# Values estimated by a neural network for materials that may not exist

Q: What does ML-r2SCAN+rVV10 give for MgCd3Se4 (space group I-42m)?
A: The m_h is 0.89 m_e.

Q: What does ML-r2SCAN+rVV10 with HSE06 band edges give for the Pnma PdSi (011)/Fd-3m C (110) interface, fit 2 (remark: this method failed a lab check)?
A: The n-type Schottky barrier height is 4.22 eV.

Q: What does ML-r2SCAN with HSE06 band edges give for Y3Ge5/GaSb (110) (remark: this method failed a lab check)?
A: The n-type Schottky barrier height is 0.27 eV.

Task: estimate the ML-r²SCAN result for Ag5CuF6 (space group P-1).
Answer: ħω_p 1.53 eV

Task: estimate the ML-r2SCAN with HSE06 band edges result for Ge on As's site in GaAs (space group F-43m) (remark: further charges may be stable).
Answer: (0/−) defect level above the top of the valence band 0.05 eV

Task: estimate the ML-PBEsol result for trigonal Pt3Zr7S14 (space group #147).
Answer: bulk modulus K 74 GPa

Q: What does ML-r2SCAN+rVV10 with HSE06 band edges give for Bi (0001)/LiNbO3 (11−20) (lithium niobate type)?
A: The n-type Schottky barrier height is 0.95 eV.

Q: What does ML-r²SCAN give for rhombohedral Y16Th15SnO56 (space group #166)?
A: The formation energy per atom is -3.90 eV/atom.

Task: estimate the ML-r2SCAN+U result for CaYTi2Fe5O14 (space group P31c).
Answer: m_h 1.97 m_e

Task: estimate the ML-r²SCAN result for amorphous Fe76Sr14Ni10 (remark: a learned potential made the glass; the modulus is about 15% above a fully relaxed glass's).
Answer: E-modulus 77 GPa

Task: estimate the ML-r²SCAN result for a crystalline Ti3TaN4/amorphous Al2O3 stack (remark: a learned potential made the glass; this method failed a lab check).
Answer: Φ_m,eff 3.32 eV

Q: What does ML-r²SCAN give for titanium dissolved at low concentration in face-centered cubic Ag?
A: The enthalpy of dissolution of the solute from its elemental form is 0.60 eV.